orthorhombic thallium silver cadmium chloride (Tl2AgCdCl5) (#36)
functional: ML-r2SCAN+rVV10
effective mass (holes): 2.03 m0

Bi3OTe3 (P63/m), (10-10) surface
functional: ML-RPBE
RPBE ΔE_ads(*N): 1.35 eV

orthorhombic Cu1 O1 S1 Sc1 (#17)
functional: ML-r2SCAN+U
E_form: -2.11 eV/atom

tetragonal Sn (elemental tin) (#141), dilute-limit Mg incorporation
functional: ML-r²SCAN
ΔH_sol (elemental solute reference): 0.01 eV

orthorhombic As2S3 (diarsenic trisulfide) (#62)
functional: ML-HSE
estimated E_g: 1.67 eV

cubic Rb2SnCl6(110)/orthorhombic PbBr2(100) interface
functional: ML-r2SCAN+rVV10 with HSE06 band edges
VBM of Rb2SnCl6 relative to PbBr2: -1.01 eV

cubic Sr6Mg23 intermetallic (#225)
functional: ML-r²SCAN
K_0: 29.6 GPa

4H-SiC(000-1)/LaH2 interface
functional: ML-r2SCAN with HSE06 band edges
remark: this method failed a lab check
n-type Schottky barrier: 2.16 eV